Calculated results with some random noise added

{"compound": "β-Si3N4", "system": "nearest-neighbour configuration of Hf on the Si sublattice and Hf substituting for Si", "method": "approximate HSE06", "energy gain upon Hf_Si(-1) + Hf_Si(-1) → Hf_Si–Hf_Si(-2) [eV]": 0.61}